Neural-network predictions (not calculations)

[ML-r2SCAN] La₂HgC₂ [I4/mmm]: r2SCAN plasma frequency = 3.2 eV
[ML-r2SCAN] Ba₂MgPd₂ [C2/m]: bare plasma frequency ωpl = 2.6 eV
[ML-r2SCAN] NiCu₅ [C2/m]: bare plasma frequency ωpl = 6.6 eV
[ML-r2SCAN] Ag₇Al [Fm-3m]: bare plasma frequency ωpl = 7.5 eV
[ML-r2SCAN] Ti₇AlVGa₇Pt₈ [R3m]: bare plasma frequency ωpl = 1.4 eV
[ML-r2SCAN] SrAl₃Ge₂ [P2/m]: bare plasma frequency ωpl = 3.6 eV
[ML-r2SCAN] Ca2RhZn3Ge4 [P-4m2]: bare plasma frequency ωpl = 4.9 eV
[ML-r2SCAN, from the Fermi surface] Ca₂Zr₂Ni₂AsSe [Amm2]: average plasma frequency = 2.6 eV
[ML-r2SCAN] Y₅NbBi₂ [I4/mmm]: bare plasma frequency ωpl = 2.5 eV
[ML-r2SCAN] GdZnTl [P6₃/mmc]: bare plasma frequency ωpl = 3.6 eV
[ML-r2SCAN+rVV10] Sr₂Al₂InAu₈ [Pnnm]: bare plasma frequency ωpl = 4.1 eV
[ML-r2SCAN] Pd9Au2Zn [P4/mmm]: bare plasma frequency ωpl = 5.3 eV
[ML-r2SCAN] La₂Ni₃Zn₅ [P-4m2]: bare plasma frequency ωpl = 3.9 eV
[ML-r2SCAN] Mg₅BiSc [P4/mmm]: bare plasma frequency ωpl = 4.4 eV
[ML-r2SCAN+rVV10] Nb3V2Te5Se5 [C2]: bare plasma frequency ωpl = 1.0 eV
[ML-r2SCAN] WGa3 [C2/m]: bare plasma frequency ωpl = 1.6 eV
[ML-r2SCAN] Pd4CuSn [C2/m]: bare plasma frequency ωpl = 6.1 eV
[ML-r2SCAN] LaGa2Al4 [Cmmm]: bare plasma frequency ωpl = 5.7 eV
[ML-r2SCAN] SrLaPdCu [Amm2]: bare plasma frequency ωpl = 3.7 eV
[ML-r2SCAN] Ag2Au [Cmcm]: bare plasma frequency ωpl = 8.0 eV
[ML-r2SCAN] Sc₄AlPbC [I-4m2]: bare plasma frequency ωpl = 1.6 eV
[ML-r2SCAN] La3HfMg [C2/m]: bare plasma frequency ωpl = 2.4 eV
[ML-r2SCAN] Ba(BF₄)₃ [P6₃/m]: bare plasma frequency ωpl = 0.4 eV
[ML-r2SCAN+U] NiMnAsO₆ [P-31c]: bare plasma frequency ωpl = 1.5 eV
[ML-r2SCAN+rVV10] La₆Zn₂BiTe₃ [C2/m]: bare plasma frequency ωpl = 2.0 eV
[ML-r2SCAN] Cr₂FeNi₆ [C2]: bare plasma frequency ωpl = 2.3 eV
[ML-r2SCAN+rVV10] Sr₄LaTe₅ [I4/m]: bare plasma frequency ωpl = 2.4 eV
[ML-r2SCAN, from the Fermi surface] WC [P-6m2]: average plasma frequency = 3.2 eV
[ML-r2SCAN] MnNi₆Al [P-6m2]: bare plasma frequency ωpl = 4.4 eV
[ML-r2SCAN] V₂NbCo [P4/mmm]: bare plasma frequency ωpl = 4.5 eV
[ML-r2SCAN] TaMnIr2 [I4/mmm]: bare plasma frequency ωpl = 4.4 eV
[ML-r2SCAN] Ca2Pt3AuSi4 [P-4m2]: bare plasma frequency ωpl = 5.0 eV